amorphous Hf54B33Ti13 oxide by ML-r2SCAN+rVV10 (remark: a learned potential made the glass) => formation energy E_f -3.32 eV/atom
BaIr4C4(100) (P4_2/n) by ML-r2SCAN => work function 2.52 eV
Ca3Pt4Ge4 (I-43m) by ML-r2SCAN => predicted VBM–CBM gap 0.00 eV
non-crystalline Hf23La18.1O30N28.8 by ML-r2SCAN with HSE06's shift (remark: a learned potential made the glass; this method failed a lab check) => predicted Tauc gap 3.13 eV
CsCa2Cl5(211) (I4/mcm), from the bulk band edges by ML-HSE06 => ionization energy 7.71 eV
non-crystalline Ta-Si-La-O (cation ratio Ta:Si:La = 51:28:21) by ML-r2SCAN (remark: a learned potential made the glass) => predicted band gap including tail states 3.91 eV
SrAgSF (P4/nmm) by ML-r2SCAN => predicted VBM–CBM gap 1.72 eV
non-crystalline lead-germanium-selenium (12 at.% Pb, 41 at.% Ge and 47 at.% Se) by ML-r2SCAN+rVV10 (remark: a learned potential made the glass) => Young's modulus E 28.3 GPa
CaYInBr6 (P-31c) by ML-r2SCAN => static dielectric constant ε0 10.3
BaCa2SbN (P2) by ML-r2SCAN => electronic contribution to the dielectric constant 8.4
In0.25Al0.125Ga0.625N/In0.125Al0.625Ga0.25N heterojunction, pseudomorphic on ZnO(0001) by ML-HSE06 + spin-orbit coupling (remark: this method failed a lab check) => valence-band offset (In0.25Al0.125Ga0.625N minus In0.125Al0.625Ga0.25N) 0.36 eV
Immm LiC(101) on P-31m SrSb2O6(10-11) by ML-r2SCAN+rVV10 with HSE06 band edges => valence-band offset (LiC minus SrSb2O6) 1.13 eV
Hf2ZrPd9 (P4/mmm) by ML-r2SCAN => predicted VBM–CBM gap 0.00 eV
two-layer Ta2PtSe6 by ML-r2SCAN+rVV10 (remark: this method failed a lab check) => separation work 0.343 J/m^2
F-43m Li2AgSb(100) on Pm-3m RbHgF3(100) by ML-r2SCAN+rVV10 with HSE06 band edges => valence-band offset (Li2AgSb minus RbHgF3) 2.68 eV
TiGe2 on GaP(110) by ML-r2SCAN => energy per unit interface area 0.89 J/m^2